Typical ML-estimated Debye temperature of Ce1.96Ho0.04SO2: 318 K